Machine-learning estimates, not calculations

| crystal | system | functional | binding energy for Na(Zr)′′′ + Nb(Zr)^× ⇌ (Na(Zr)–Nb(Zr))′′′ (> 0 is attractive) [eV] |
|---|---|---|---|
| m-ZrO2 | Na-Nb pair (Na(Zr)–Nb(Zr)) | estimated HSE06 | 0.16 |